At the ML model of a learned potential level, amorphous Si-La-Sc-O-N (cation ratio Si:La:Sc = 63:26:11, N/(N+O) = 0.22) shows a density of 3.85 g/cc. According to an ML model of a learned potential, amorphous MgAlTiOx (Mg:Al:Ti = 50:31:19) has a density of 3.26 g/cc. At the ML model of a learned potential level, amorphous Ge–Sb–S (19 at.% Ge, 13 at.% Sb and 68 at.% S) shows a density of 2.93 g/cc. According to an ML model of a learned potential, amorphous SiSrAlOx (Si:Sr:Al = 44:37:19) has a density of 3.30 g/cc. At the ML model of a learned potential level, amorphous As29Si11Te46Se14 shows a density of 4.74 g/cc. According to an ML model of a learned potential, amorphous Ge–Si–S (16 at.% Ge, 12 at.% Si and 72 at.% S) has a density of 1.98 g/cc. According to an ML model of a learned potential, amorphous SiLaAlTaOx (Si:La:Al:Ta = 44:34:18:4) has a density of 4.16 g/cc. According to an ML model of a learned potential, amorphous Si-Mg-O-N (cation ratio Si:Mg = 64:36, N/(N+O) = 0.37) has a density of 2.74 g/cc. According to an ML model of a learned potential, amorphous S81Ta19 oxynitride with 39% N has a density of 4.07 g/cc. According to an ML model of a learned potential, amorphous SiTaAlOx (Si:Ta:Al = 42:35:23) has a density of 4.03 g/cc. According to an ML model of a learned potential, amorphous aluminum scandium lanthanum oxide (Sc/(Al+Sc+La) = 0.31, La/(Al+Sc+La) = 0.29) has a density of 4.41 g/cc. At the ML model of a learned potential level, amorphous Sb74Sc26 oxide shows a density of 4.31 g/cc. According to an ML model of a learned potential, amorphous As86Al14 oxide has a density of 3.39 g/cc. At the ML model of a learned potential level, amorphous Si-Mg-O-N (cation ratio Si:Mg = 54:46, N/(N+O) = 0.22) shows a density of 2.73 g/cc. According to an ML model of a learned potential, amorphous Si–As–Te (6 at.% Si, 20 at.% As and 74 at.% Te) has a density of 5.39 g/cc. According to an ML model of a learned potential, amorphous Si55Al32Y13 oxynitride with 20% N has a density of 3.02 g/cc. According to an ML model of a learned potential, amorphous Si14As9O77 has a density of 2.84 g/cc. According to an ML model of a learned potential, amorphous As42Si39Ta13Sc6 oxynitride with 16% N has a density of 3.86 g/cc. At the ML model of a learned potential level, amorphous Ga–Ge–Te–Se (18 at.% Ga, 4 at.% Ge, 41 at.% Te and 37 at.% Se) shows a density of 5.03 g/cc. At the ML model of a learned potential level, amorphous Ga–Ge–S (13 at.% Ga, 50 at.% Ge and 37 at.% S) shows a density of 4.01 g/cc. At the ML model of a learned potential level, amorphous Ge–Si–Te–Se (18 at.% Ge, 15 at.% Si, 62 at.% Te and 5 at.% Se) shows a density of 4.73 g/cc. According to an ML model of a learned potential, amorphous La-Si-Ta-O-N (cation ratio La:Si:Ta = 51:38:11, N/(N+O) = 0.4) has a density of 5.53 g/cc. At the ML model of a learned potential level, amorphous Ga–Ge–Te (14 at.% Ga, 38 at.% Ge and 48 at.% Te) shows a density of 5.25 g/cc. According to an ML model of a learned potential, amorphous Si-La-Y-O-N (cation ratio Si:La:Y = 45:32:23, N/(N+O) = 0.2) has a density of 4.66 g/cc. According to an ML model of a learned potential, amorphous Si-Mg-O-N (cation ratio Si:Mg = 62:38, N/(N+O) = 0.3) has a density of 2.72 g/cc. According to an ML model of a learned potential, amorphous Ge–As–Te (5 at.% Ge, 13 at.% As and 82 at.% Te) has a density of 5.62 g/cc. According to an ML model of a learned potential, amorphous Y32Al24Se23Ti21 oxide has a density of 4.27 g/cc. According to an ML model of a learned potential, amorphous Ga–Sb–Te–S (16 at.% Ga, 16 at.% Sb, 61 at.% Te and 7 at.% S) has a density of 5.53 g/cc. According to an ML model of a learned potential, amorphous Si-Y-Sc-O-N (cation ratio Si:Y:Sc = 55:35:10, N/(N+O) = 0.17) has a density of 3.67 g/cc. At the ML model of a learned potential level, amorphous Sb oxynitride with 28% N shows a density of 5.08 g/cc. At the ML model of a learned potential level, amorphous AlMgTiOx (Al:Mg:Ti = 71:25:4) shows a density of 2.90 g/cc. At the ML model of a learned potential level, amorphous Si-Y-O-N (cation ratio Si:Y = 61:39, N/(N+O) = 0.35) shows a density of 3.80 g/cc.